Task: estimate the ML-r²SCAN result for the (211) surface of Sm3GeC (space group Pm-3m).
Answer: vacuum work function 2.60 eV

Task: estimate the ML-r²SCAN result for the LaAu/a-SiO2 interface (remark: a learned potential made the glass).
Answer: rigid work of separation 2.07 J/m²

Q: What does ML-r²SCAN with HSE06's shift give for non-crystalline S-Te-P-Se (32 at.% Te, 19 at.% P and 17 at.% Se, balance S) (remark: a learned potential made the glass; this method failed a lab check)?
A: The estimated optical band gap (Tauc) is 1.00 eV.

Task: estimate the ML-r²SCAN+rVV10 result for non-crystalline Zn-Si-N-H (29 at.% Si, 11 at.% N and 8 at.% H, balance Zn, density 2.179 g/cm³) (remark: a learned potential made the glass).
Answer: per-atom formation energy 0.03 eV/atom